Compound, Space group, Functional, Remark, Result
Ba2HgSeO6, "I4/m, tetragonal", ML-r2SCANh, -, optical dielectric constant 4.70
largely disordered BaRu on amorphous ZrO2 with 7 O/nm² between them, -, ML-r2SCAN, a learned potential made the glass, rigid work of separation 2.91 J/m^2
"CrB4(100) (Pnnm) on top of OsAl2(001) (I4/mmm), lattice match 2", -, ML-r2SCAN+rVV10, this method failed a lab check, work per unit area to separate the interface into two free surfaces 4.26 J/m^2
P63/mmc Os(0001) on Pmn21 Cu2MgSiS4(110), -, ML-r2SCAN+rVV10 with HSE06 band edges, this method failed a lab check, electron barrier height 1.79 eV
W8CuAu3, "P-6m2, hexagonal", ML-r2SCAN, -, modulus of elasticity in shear 95 GPa
a-Se39Ge23Te20Si10Sb8, -, ML-HSE06, a learned potential made the glass, estimated Eg (without band tails) 1.82 eV
Ba2Zr2ScIn3O12, "P-1, triclinic", ML-r2SCAN, -, effective mass of electrons 0.48 m_e
RbV2P2S8, R3, ML-GW (G0W0@r2SCAN), -, estimated electronic band gap 1.43 eV